Estimates, from a fitted model

For each compound: ML-estimated melting point T_m [K]; ML-estimated formation enthalpy per atom [eV/at.]; ML-estimated room-temperature thermal conductivity [W/(m K)]
BiSnF7 (bismuth tin fluoride) is 809 -2.46 1.18
Pt7Si12 is 1374 -0.46 23.9
Sr3SnO5 (strontium tin oxide) is 2280 -2.83 2.23
Li6NiPt3Cl20 is 680 -1.21 1.36
Tm26Ru8Pb9 is 1526 -0.64 4.44
Nb5B3 (niobium boride) is 2881 -0.65 78
Li2WS4 (lithium tungsten sulfide) is 833 -0.94 2.64
LiSb (lithium antimonide) is 800 -0.44 6.8
Rb2ZrBr6 (rubidium zirconium bromide) (#225) is 1019 -1.91 0.58
Br6CeCs3 is 984 -2.17 0.53
F (fluorine) is 78.0 -0.22 2.33
Sr3Bi4S9 (strontium bismuth sulfide) is 1277 -1.10 0.86
KMgI3 (potassium magnesium iodide) is 718 -1.46 0.58
NaReSe4 (sodium rhenium selenide) (#88) is 818 -0.46 1.36
Ag2SnWCl12 (silver tin tungsten chloride) is 446 -0.93 0.405
Nb2Ag3S11 (niobium silver sulfide) (#14) is 953 -0.53 1.19
ZrN3 is 1575 -0.73 12.2
Ca5Ho4Sb6 (calcium holmium antimonide) is 2005 -1.13 6.8
Sr3La4Sb4 (strontium lanthanum antimonide) is 1937 -1.10 2.54
LaRe is 1686 0.04 9.9
KAs3 (potassium arsenide) is 730 -0.25 1.54
Sr2Pb3Br10 (strontium lead bromide) is 751 -1.50 0.382
TlS3 is 642 -0.16 0.91
LaSi3 (lanthanum silicide) (#221) is 1555 -0.48 24.4
LuScO3 is 2445 -3.91 3.33
K5AuS12 (potassium gold sulfide) is 705 -0.72 1.03
Fe-Cu compound Fe0.08Cu0.92 is 1159 0.06 87
LuSn2 is 1346 -0.57 24.2
Sc3Pb2Se2 (scandium lead selenide) is 1527 -1.19 9.5
Cs2NaI3 (cesium sodium iodide) is 801 -1.69 0.56
K3PrBr6 (potassium praseodymium bromide) (#225) is 944 -2.11 0.72
Ca2In6Fe3As4O24 is 1535 -1.92 2.91